Calculated results with some random noise added

theta-Al2O3 (C2/m), hafnium-on-aluminum substitution complexed with a vacant oxygen site by approximate HSE06 -> transition level above valence band (+1/0) 4.45 eV
zinc-blende CdTe (F-43m), indium-on-cadmium substitution complexed with a vacant tellurium site by approximate HSE06 -> transition level above valence band (+3/+1) 0.75 eV
beta-Ga2O3, calcium-on-gallium substitution complexed with a magnesium-on-gallium substitution by approximate HSE06 (remark: the host may rearrange around Ca_Ga–Mg_Ga(+1)) -> transition level above valence band (+1/0) 0.14 eV
C (Fd-3m), C vacancy by approximate HSE06 -> transition level above valence band (+2/+1) 0.22 eV
monoclinic ZrO2, carbon-on-oxygen substitution complexed with a calcium-on-zirconium substitution by approximate HSE06 (remark: the host may rearrange around C_O–Ca_Zr(+1)) -> transition level above valence band (+1/-1) 3.26 eV
rhombohedral LaAlO3 (R-3c), Ca on La's site next to Sr on La's site by approximate HSE06 -> transition level above valence band (0/-1) 0.65 eV
molybdenite (MoS2) (P6_3/mmc), carbon-on-sulfur substitution complexed with a phosphorus-on-sulfur substitution by approximate HSE06 (remark: C_S–P_S(-2) has its parts in two layers; C_S–P_S(-3) has its parts in two layers; at or just beyond a band edge in HSE06) -> transition level above valence band (-2/-3) 1.24 eV
rutile TiO2 (P42/mnm), F on O's site next to a vacancy of Ti by approximate HSE06 (remark: sensitive to the host's soft mode; the host may rearrange around F_O–v_Ti(+1); F_O–v_Ti can rearrange into a lower defect) -> transition level above valence band (+1/-3) 1.2 eV
wurtzite BeO (P63mc), interstitial H next to interstitial H by approximate HSE06 -> transition level above valence band (+2/0) 4.1 eV
hexagonal La2O3 (P-3m1), fluorine-on-oxygen substitution complexed with a nitrogen-on-oxygen substitution by approximate HSE06 (remark: F_O–N_O(+2) has rearranged away from the named sites; the host may rearrange around F_O–N_O(+2); F_O–N_O(+1) is lower with its parts further apart) -> transition level above valence band (+2/+1) 1.61 eV
2H-WS2, oxygen-on-sulfur substitution complexed with hydrogen at an interstitial site by approximate HSE06 -> transition level above valence band (+1/0) 0.94 eV
InGaZnO4 (P2/m), lithium-on-zinc substitution complexed with a lithium-on-zinc substitution, an ordered alloy by approximate HSE06 -> transition level above valence band (-1/-2) 1.23 eV
wurtzite GaN (P63mc), As on N's site next to Ca on Ga's site by approximate HSE06 (remark: As_N–Ca_Ga can rearrange into a lower defect) -> transition level above valence band (+2/+1) 1.2 eV
cubic GaP, nitrogen-on-phosphorus substitution complexed with hydrogen at an interstitial site by approximate HSE06 -> transition level above valence band (0/-1) 1.75 eV
4H-SiC, fluorine-on-carbon substitution complexed with a phosphorus-on-silicon substitution by approximate HSE06 -> transition level above valence band (+2/+1) 1.61 eV
zinc-blende GaAs, gallium-on-arsenic antisite complexed with hydrogen at an interstitial site by approximate HSE06 -> transition level above valence band (0/-1) 1.01 eV
ZrSiO4 (I4_1/amd), aluminum-on-silicon substitution complexed with a fluorine-on-oxygen substitution by approximate HSE06 -> transition level above valence band (0/-1) 6.15 eV
ordered Hf0.5Zr0.5O2 (Pc), magnesium-on-hafnium substitution complexed with a tantalum-on-hafnium substitution, an ordered alloy by approximate HSE06 (remark: some electrons of Mg_Hf–Ta_Hf(-5) may be the host's own; Mg_Hf–Ta_Hf(-5) may not be converged) -> transition level above valence band (-2/-5) 5.04 eV
wurtzite AlN, yttrium-on-aluminum substitution complexed with a zirconium-on-aluminum substitution by approximate HSE06 -> transition level above valence band (+1/0) 4.31 eV
monoclinic HfO2 (P21/c), In on Hf's site next to interstitial F by approximate HSE06 (remark: In_Hf–F_i(0) can rearrange into a lower defect; the host may rearrange around In_Hf–F_i(0); In_Hf–F_i can rearrange into a lower defect) -> transition level above valence band (0/-2) 1.88 eV
α-quartz SiO2 (P3221), vacancy of O next to a vacancy of O by approximate HSE06 (remark: v_O–v_O(+2) may not be converged) -> transition level above valence band (+2/0) 2.9 eV
hafnon (HfSiO4), phosphorus-on-silicon substitution complexed with a silicon-on-hafnium antisite by approximate HSE06 -> transition level above valence band (+1/0) 5.23 eV
diamond cubic Si (Fd-3m), substitutional aluminum atom complexed with a substitutional gold atom by approximate HSE06 -> transition level above valence band (-1/-2) 0.76 eV
fluorite CaF2, vacant fluorine site by approximate HSE06 -> transition level above valence band (+1/0) 7.73 eV